{"compound": "(110)-oriented Y11Sc2Zn8Ga2Ag surface", "space_group": "Cmcm", "method": "ML-r²SCAN", "vacuum work function [eV]": 3.31}
{"compound": "(11-22)-oriented Nb2Ge5SbO surface", "space_group": "P63/mcm", "method": "ML-r²SCAN", "vacuum work function [eV]": 4.43}
{"compound": "(211)-oriented TaReN surface", "space_group": "P4/nmm", "method": "ML-r²SCAN", "vacuum work function [eV]": 4.18}
{"compound": "TiSc3", "space_group": "Pm-3m", "system": "(100) surface", "method": "ML-r²SCAN", "vacuum work function [eV]": 3.28}
{"compound": "(010)-oriented DyZnSb2 surface", "space_group": "Pbcm", "method": "ML-r2SCAN+rVV10", "vacuum work function [eV]": 4.38}
{"compound": "(0001)-oriented Li2Sc3Ni3 surface", "space_group": "P63/mcm", "method": "ML-r²SCAN", "vacuum work function [eV]": 2.98}
{"compound": "(110)-oriented Sr2La7Sb12Ru2Rh6 surface", "space_group": "I4/mmm", "method": "ML-r²SCAN", "vacuum work function [eV]": 3.68}
{"compound": "KZrO3", "space_group": "Pnma", "system": "(120) surface", "method": "ML-r²SCAN", "vacuum work function [eV]": 5.21}
{"compound": "(100)-oriented Ta2As3Pd5Au6 surface", "space_group": "Pmma", "method": "ML-r2SCAN+rVV10", "vacuum work function [eV]": 5.00}
{"compound": "(10-11)-oriented Pa2O3F3 surface", "space_group": "R-3m", "method": "ML-r²SCAN", "vacuum work function [eV]": 3.53}
{"compound": "(112)-oriented RhPt2Ga surface", "space_group": "I4/mmm", "method": "ML-r²SCAN", "vacuum work function [eV]": 5.07}
{"compound": "(211)-oriented YAu3Zn2 surface", "space_group": "Pnma", "method": "ML-r²SCAN", "vacuum work function [eV]": 4.08}
{"compound": "(100)-oriented Co4GeGa5 surface", "space_group": "P4/m", "method": "ML-r²SCAN", "vacuum work function [eV]": 4.46}
{"compound": "Sc2PdZn3", "space_group": "R-3m", "system": "(10-11) surface", "method": "ML-r²SCAN", "vacuum work function [eV]": 3.46}
{"compound": "(10-17)-oriented Ga4B3 surface", "space_group": "R-3m", "method": "ML-r²SCAN", "vacuum work function [eV]": 4.32}
{"compound": "RhPd", "space_group": "P213", "system": "(100) surface", "method": "ML-r²SCAN", "vacuum work function [eV]": 4.95}
{"compound": "(102)-oriented MnCoAs6 surface", "space_group": "P4/mmm", "method": "ML-r²SCAN", "vacuum work function [eV]": 4.76}
{"compound": "(110)-oriented ScTi3Zn4 surface", "space_group": "P4/mmm", "method": "ML-r²SCAN", "vacuum work function [eV]": 4.13}
{"compound": "(123)-oriented Hf5La6 surface", "space_group": "Immm", "method": "ML-r²SCAN", "vacuum work function [eV]": 3.19}
{"compound": "Pd2HfPt3", "space_group": "Cmmm", "system": "(010) surface", "method": "ML-r²SCAN", "vacuum work function [eV]": 4.82}
{"compound": "Ti5Zn2In", "space_group": "I4/mmm", "system": "(103) surface", "method": "ML-PBEsol", "vacuum work function [eV]": 4.00}
{"compound": "(211)-oriented PdHf2B2 surface", "space_group": "P4/mbm", "method": "ML-r²SCAN", "vacuum work function [eV]": 3.96}
{"compound": "(100)-oriented ScNb2Si4 surface", "space_group": "I4/mmm", "method": "ML-PBEsol", "vacuum work function [eV]": 4.32}
{"compound": "(150)-oriented TaFe2Ni2Pt5 surface", "space_group": "Cmmm", "method": "ML-r²SCAN", "vacuum work function [eV]": 4.76}
{"compound": "CsZr3InBi4", "space_group": "P6/mmm", "system": "(11-22) surface", "method": "ML-r2SCAN+rVV10", "vacuum work function [eV]": 3.71}
{"compound": "(100)-oriented NiRu7B16 surface", "space_group": "Imm2", "method": "ML-r²SCAN", "vacuum work function [eV]": 5.07}
{"compound": "(112)-oriented Zr3Cr3Sn5Ge4N6 surface", "space_group": "P42mc", "method": "ML-r²SCAN", "vacuum work function [eV]": 4.05}
{"compound": "(510)-oriented BaCuC surface", "space_group": "C2/c", "method": "ML-r²SCAN", "vacuum work function [eV]": 2.33}
{"compound": "Ce2BiO2", "space_group": "I4/mmm", "system": "(112) surface", "method": "ML-r²SCAN", "vacuum work function [eV]": 3.05}
{"compound": "Sc5Ru2", "space_group": "C2/c", "system": "(10-1) surface", "method": "ML-r²SCAN", "vacuum work function [eV]": 3.07}
{"compound": "(111)-oriented Ga3Ir surface", "space_group": "P4/mmm", "method": "ML-r²SCAN", "vacuum work function [eV]": 4.42}
{"compound": "(112)-oriented BaNiZnGe2 surface", "space_group": "I-4m2", "method": "ML-r²SCAN", "vacuum work function [eV]": 3.45}